Rough figures, taken from calculations and perturbed at random

hexagonal MoS<sub>2</sub> (space group P6<sub>3</sub>/mmc, #194), Ta<sub>i</sub> diffusion, bulk 2H, neutral charge state, unpaired electrons: 5
functional: approximate r2SCAN
remark: In r2SCAN a form with the displaced host atom further from the guest, or the host further rearranged, lies up to 0.6 eV below the lowest compact form; If the spin changes on the way, to 1 unpaired electrons, the barrier in r2SCAN could be as low as 1.76 eV; If the spin changes on the way, to 3 unpaired electrons, the barrier in r2SCAN could be as low as 1.78 eV
energy barrier for migration within the (0 0 1) plane: 2.3 eV

tetragonal SnO<sub>2</sub> (space group P4<sub>2</sub>/mnm, #136), Sr–vacancy pair moving on the Sn sublattice, rutile, 6- charge state
functional: approximate r2SCAN
remark: The guest and the vacancy have formal charges of one sign, so they may repel, and be kept together only by the definition
three-dimensional migration energy: 2.6 eV

cubic TaC (space group Fm-3m, #225), B<sub>i</sub> diffusion, rock-salt
functional: approximate r2SCAN
three-dimensional migration energy: 0.94 eV

orthorhombic HfO<sub>2</sub> (space group Pca2<sub>1</sub>, #29), Ni<sub>i</sub> diffusion, polar orthorhombic, neutral charge state
functional: approximate r2SCAN
migration energy along [0 0 1]: 0.86 eV

cubic C (space group Fd-3m, #227), Sn–vacancy pair moving on the C sublattice, diamond-cubic, 2- charge state
functional: approximate r2SCAN
remark: r2SCAN's barrier changed by -0.90 eV from the smaller supercell to the larger, so it may not be converged in the cell's size
three-dimensional migration energy: 10.16 eV

hexagonal BN (space group P6<sub>3</sub>/mmc, #194), Sb<sub>i</sub> diffusion, hexagonal, 1- charge state
functional: approximate r2SCAN
remark: The lowest form's or the saddle's largest moves, in the smaller cell and then in HSE06, add up to over 0.8 Å, so HSE06's value is less sure
energy barrier for migration within the (0 0 1) plane: 0.17 eV

cubic ZnSe (space group F-43m, #216), Si–vacancy pair moving on the Zn sublattice, zinc-blende, neutral charge state
functional: approximate r2SCAN
three-dimensional migration energy: 2.24 eV

cubic Cu<sub>2</sub>O (space group Pn-3m, #224), Al<sub>i</sub> diffusion, cuprite, 1+ charge state
functional: approximate r2SCAN
remark: The r2SCAN search in the smaller supercell gave a path whose top lies 0.6 eV above this path's highest saddle in that same cell; r2SCAN's barrier changed by +0.35 eV from the smaller supercell to the larger, so it may not be converged in the cell's size; In r2SCAN a form with the displaced host atom further from the guest, or the host further rearranged, lies up to 0.2 eV below the lowest compact form
three-dimensional migration energy: 0.45 eV

hexagonal Co (space group P6<sub>3</sub>/mmc, #194), In–vacancy pair moving on the Co sublattice, hcp
functional: approximate r2SCAN
three-dimensional migration energy: 1.7 eV

hexagonal WS<sub>2</sub> (space group P6<sub>3</sub>/mmc, #194), N–vacancy pair moving on the S sublattice, bulk 2H, 1+ charge state
functional: approximate HSE06
energy barrier for migration within the (0 0 1) plane: 3.38 eV

ZrO2 (space group P21/c), W migration by the interstitial mechanism, monoclinic, charge +2
functional: approximate r2SCAN
migration energy along [1 0 1]: 3.11 eV

cubic AlAs (space group F-43m, #216), B<sub>i</sub> diffusion, zinc-blende, 1- charge state
functional: approximate r2SCAN
three-dimensional migration energy: 0.18 eV

GeO2 (space group P42/mnm), S migration by the interstitial mechanism, rutile, charge 0
functional: approximate r2SCAN
migration energy along [0 0 1]: 0.94 eV

tetragonal SnO (space group P4/nmm, #129), S–vacancy pair moving on the O sublattice, tetragonal, neutral charge state
functional: approximate HSE06
remark: The lowest form's or the saddle's largest moves, in the smaller cell and then in HSE06, add up to over 0.8 Å, so HSE06's value is less sure
energy barrier for migration within the (0 0 1) plane: 1.37 eV

cubic Sc<sub>2</sub>O<sub>3</sub> (space group Ia-3, #206), N<sub>i</sub> diffusion, bixbyite, 3- charge state
functional: approximate r2SCAN
remark: In r2SCAN a form with the displaced host atom further from the guest, or the host further rearranged, lies up to 0.3 eV below the lowest compact form
three-dimensional migration energy: 2.05 eV

hexagonal AlN (space group P6<sub>3</sub>mc, #186), Mg–vacancy pair moving on the Al sublattice, wurtzite, 4- charge state
functional: approximate r2SCAN
remark: The guest and the vacancy have formal charges of one sign, so they may repel, and be kept together only by the definition
energy barrier for migration within the (0 0 1) plane: 3.14 eV